Sr3Au6Al2 (Im-3m)
functional: ML-r2SCAN
elastic shear modulus: 24 GPa

HgLi2Br2F2 (No. 139)
functional: ML-HSE06
estimated bandgap energy: 2.8 eV

SnAlPO6(10-11) (No. 149)
functional: ML-PBEsol
E_vac − E_VBM: 7.5 eV

La4Na2TeO13 (No. 139)
functional: ML-r2SCAN
εs: 15

Si2Ti3Pt (No. 64)
functional: ML-r2SCAN
estimated bandgap energy: 0.0 eV

hexagonal BN (0001) covered by rhombohedral RbNdS2 (10-14), coincidence cell 2
functional: ML-r2SCAN+rVV10
remark: this method failed a lab check
work of separation: 0.3 J m⁻²

PbTiO3 (Cmc21), at 300 K
functional: ML-r2SCAN
phonon thermal conductivity of the isotopically pure crystal: 2.9 W/(m·K)

NpAgBaO5 (No. 14)
functional: ML-r2SCAN
electron effective mass: 19 mₑ